Predictions of a model fitted to DFT for materials that may not exist:

ML-r2SCAN+rVV10 run on Rb4H2FCl [P2/m, No. 10] finished: ΔEf = -1.41 eV per atom
ML-DFT-r2SCAN run on amorphous Si79Bi21 oxide (remark: a learned potential made the glass) finished: static relative permittivity εr = 6.20
ML-DFT-HSE06 run on Sr3CoInO6 [R-3c, No. 167] finished: predicted VBM–CBM gap = 4.24 eV
ML-r2SCAN+rVV10 run on TeO2-ZrO2-SiO2 glass (27 mol% ZrO2 and 22 mol% SiO2, balance TeO2) (remark: a learned potential made the glass) finished: density = 4.74 g/cm^3
ML-DFT-r2SCAN run on trichromium silicide/3C-SiC(001) finished: interface energy E_int = 2.83 J/m²
ML-r2SCAN+rVV10 run on KNaMg2H2F4 [Immm] finished: electron band mass = 0.80 m0
ML-r2SCAN+rVV10 with HSE06 band edges run on LaPb3(100) (Pm-3m)/hafnium oxide (110) (Fm-3m) interface (remark: this method failed a lab check) finished: electron barrier height = 1.13 eV
ML-r2SCAN+U run on Co2GaF7 [P21/c] finished: predicted VBM–CBM gap = 3.87 eV
ML-r2SCAN+U+rVV10 run on W3MoSe12 [P-1, No. 2], (001) surface plane finished: ionisation energy = 5.20 eV
ML-DFT-HSE06 run on Sb2OSe2 [C2/m, No. 12] finished: predicted VBM–CBM gap = 1.41 eV
ML-DFT-r2SCAN run on CsLiGd2O4 [Cmcm, No. 63] (remark: without LO-TO splitting) finished: ω_max(Γ) = 635 cm^-1
ML-DFT-r2SCAN run on W2Cr [I4/mcm, No. 140] finished: room-temperature resistivity = 21.0 uOhm cm
ML-DFT-r2SCAN run on Hf2ScNb6B18 [P6/mmm, No. 191] finished: ΔEf = -0.87 eV per atom
ML-r2SCAN+rVV10 with HSE06 band edges run on gold(100) (Fm-3m)/AlGa3N4(010) (Cm) [wurtzite (11-20)] interface (remark: this method failed a lab check) finished: electron barrier height = 1.75 eV
ML-DFT-r2SCAN run on Pd2Sn [Cmmm, No. 65] finished: predicted VBM–CBM gap = 0.00 eV
ML-r2SCAN+rVV10 with HSE06 band edges run on BaCu2O2(001) (I41/amd) on zinc sulfide (110) (F-43m) finished: barrier height for holes going from BaCu2O2 to ZnS = 1.11 eV